# Neural-network predictions for materials that may not exist (not calculations)

AlPSeS3 (P1) was studied in ML-r2SCAN, where its hydrostatic piezoelectric strain coefficient (magnitude) equals 1.26 pC/N.

Pb2YPaS6 (R3) was studied in ML-r2SCAN+rVV10 and r2SCAN, where its hydrostatic piezoelectric strain coefficient (magnitude) equals 12.81 pC/N.

BTa3(VO4)6 (P1) was studied in ML-r2SCAN+U and HSE06, where its hydrostatic piezoelectric strain coefficient (magnitude) equals 4.05 pC/N.

rhombohedral Ag3VO3S (R3m) was studied in ML-r2SCAN, where its hydrostatic piezoelectric strain coefficient (magnitude) equals 1.53 pC/N.

tetragonal silver indium selenide (I-42d) was studied in ML-r2SCAN+rVV10 and r2SCAN, where its hydrostatic piezoelectric strain coefficient (magnitude) equals 0.00 pC/N.

orthorhombic barium yttrium indium sulfide Ba2YInS5 (Cmc21) was studied in ML-r2SCAN+rVV10 and r2SCAN, where its hydrostatic piezoelectric strain coefficient (magnitude) equals 2.79 pC/N.

Within ML-r2SCAN, hexagonal MgZrGe3O9 (P-6c2) is found to have a hydrostatic piezoelectric strain coefficient (magnitude) of 0.07 pC/N.

LuAl2O4 (Pm) was studied in ML-r2SCAN+U and HSE06, where its hydrostatic piezoelectric strain coefficient (magnitude) equals 2.36 pC/N.

tetragonal Cs4CdV5O15Cl (P4) was studied in ML-r2SCAN, where its hydrostatic piezoelectric strain coefficient (magnitude) equals 16.85 pC/N.

orthorhombic In3Sb2Se5S3 (P212121) was studied in ML-r2SCAN+rVV10 and r2SCAN, where its hydrostatic piezoelectric strain coefficient (magnitude) equals 0.06 pC/N.

triclinic potassium calcium phosphide K4CaP14 (P1) was studied in ML-r2SCAN, where its hydrostatic piezoelectric strain coefficient (magnitude) equals 2.66 pC/N.

rhombohedral magnesium nickel molybdenum oxide Mg2NiMoO6 (R3) was studied in ML-r2SCAN, where its hydrostatic piezoelectric strain coefficient (magnitude) equals 5.66 pC/N.

Within ML-r2SCAN, monoclinic magnesium beryllium telluride MgBe2Te3 (Cc) is found to have a hydrostatic piezoelectric strain coefficient (magnitude) of 0.23 pC/N.

Within ML-r2SCAN+U and HSE06, tetragonal manganese hafnium lead oxide MnHfPbO6 (P42nm) is found to have a hydrostatic piezoelectric strain coefficient (magnitude) of 0.53 pC/N.

Within ML-r2SCAN+U and HSE06, monoclinic HfNbSi2O7 (C2) is found to have a hydrostatic piezoelectric strain coefficient (magnitude) of 1.07 pC/N.

Within ML-r2SCAN, tetragonal Na3Ta(O2)4 (I-42m) is found to have a hydrostatic piezoelectric strain coefficient (magnitude) of 0.00 pC/N.

rhombohedral tristrontium silicate (R3m) was studied in ML-r2SCAN, where its hydrostatic piezoelectric strain coefficient (magnitude) equals 2.48 pC/N.

Within ML-r2SCAN+U and HSE06, monoclinic HfSrSi2O7 (C2) is found to have a hydrostatic piezoelectric strain coefficient (magnitude) of 1.14 pC/N.

orthorhombic Ba(YO)2(PO4)2 (Fdd2) was studied in ML-r2SCAN+U and HSE06, where its hydrostatic piezoelectric strain coefficient (magnitude) equals 1.70 pC/N.

Within ML-r2SCAN, tetragonal zinc beryllium telluride Zn3BeTe4 (I-42m) is found to have a hydrostatic piezoelectric strain coefficient (magnitude) of 0.00 pC/N.

Within ML-r2SCAN, cubic Na2WO3(SeO3) (P213) is found to have a hydrostatic piezoelectric strain coefficient (magnitude) of 0.11 pC/N.

Within ML-r2SCAN, cubic Na2MoO3(PoO3) (P213) is found to have a hydrostatic piezoelectric strain coefficient (magnitude) of 0.32 pC/N.

Within ML-r2SCAN+rVV10 and r2SCAN, rhombohedral NbSeF9 (R3) is found to have a hydrostatic piezoelectric strain coefficient (magnitude) of 4.75 pC/N.

Within ML-r2SCAN+rVV10 and r2SCAN, tetragonal silver copper aluminum telluride AgCuAl2Te4 (I-42m) is found to have a hydrostatic piezoelectric strain coefficient (magnitude) of 0.00 pC/N.

tetragonal zinc cobalt indium oxide Zn3CoIn8O16 (P-4m2) was studied in ML-r2SCAN+U and HSE06, where its hydrostatic piezoelectric strain coefficient (magnitude) equals 0.02 pC/N.

Within ML-r2SCAN+rVV10 and r2SCAN, orthorhombic barium silver hafnium oxide BaAg2HfO4 (I222) is found to have a hydrostatic piezoelectric strain coefficient (magnitude) of 0.00 pC/N.

Within ML-r2SCAN, tetragonal BiGaO2S (P4mm) is found to have a hydrostatic piezoelectric strain coefficient (magnitude) of 10.86 pC/N.

AgBO2 (I-42d) was studied in ML-r2SCAN, where its hydrostatic piezoelectric strain coefficient (magnitude) equals 0.00 pC/N.

Within ML-r2SCAN+U and HSE06, CuLaCrWO6 (Pc) is found to have a hydrostatic piezoelectric strain coefficient (magnitude) of 1.57 pC/N.

hexagonal ScInCO (P63mc) was studied in ML-r2SCAN, where its hydrostatic piezoelectric strain coefficient (magnitude) equals 4.70 pC/N.

BiNb3(PO4)6 (R3) was studied in ML-r2SCAN, where its hydrostatic piezoelectric strain coefficient (magnitude) equals 1.04 pC/N.